## Br₂Ce₂Cs₂O₂₁V₇ [No. 12]
ML-r2SCAN meta-GGA results
effective mass of holes in the c direction: 10 mₑ

## FeGeIr₄ [No. 123]
ML-r2SCAN meta-GGA results
DOS(E_F): 0.7 per eV per atom

## AgGaHgS₃ [No. 188]
ML-r²SCAN+rVV10 results
specific heat at constant volume at 298 K: 0.29 J/g·K

## amorphous Ta42Al36As22 oxynitride with 32% N
ML-r²SCAN+rVV10 results
remark: a learned potential made the glass
avg. bond length: 1.93 Å

## Cl₂HgK [No. 139]
ML-r²SCAN+rVV10 results
predicted E_g (with SOC): 0.1 eV

## Al₄Ga₃SnSr₁₆ [No. 14]
ML-r2SCAN meta-GGA results
imaginary dielectric function ε_2 (interband only) at 1.25 eV: 26

## CuNiPt₂ [No. 229]
ML-r2SCAN meta-GGA results
Fermi-surface rms average of v_F: 5.3 ×10⁵ m/s

## Hg₄La₃Ru₄ [No. 2]
ML-r2SCAN meta-GGA results
minimum unscreened ħω_p over polarizations: 2.0 eV